Properties predicted by machine learning (not simulated directly):

ML-DD-RSH-CAM run on SrZr4(AsO4)6 in R-3, Cl-on-O substitution (Cl_O) (remark: further charges may be stable) finished: E(0/+) - E_VBM = 5.4 eV
ML-r²SCAN with HSE06 band edges run on Si5O(SbO4)6 in R-3, Mn-on-Si substitution (Mn_Si) (remark: further charges may be stable) finished: E(0/+) - E_VBM = 1.2 eV
ML-r²SCAN+rVV10 with HSE06 band edges run on C20H14N4 in P-1, N vacancy (remark: further charges may be stable) finished: E(0/+) - E_VBM = 0.1 eV
ML-DD-RSH-CAM run on SrLiAl2InAs4 in P1, As monovacancy (V_As) (remark: further charges may be stable) finished: E(0/+) - E_VBM = 1.0 eV
ML-HSE run on ordered Cd0.75Zn0.25Se in P-43m, Cd self-interstitial (Cd_i) (remark: further charges may be stable) finished: E(0/+) - E_VBM = 1.7 eV
ML-r²SCAN+rVV10 with HSE06 band edges run on LaPS4 in I41/acd, Cl-on-S substitution (Cl_S) (remark: further charges may be stable) finished: E(0/+) - E_VBM = 1.9 eV
ML-HSE run on BaZrO3 (barium zirconium oxide) in Pm-3m, Nb-on-Zr substitution (Nb_Zr) (remark: further charges may be stable) finished: E(0/+) - E_VBM = 3.8 eV
ML-HSE run on CuInO2 (copper indium oxide) in R-3m, Ir-on-In substitution (Ir_In) (remark: further charges may be stable) finished: E(0/+) - E_VBM = 0.2 eV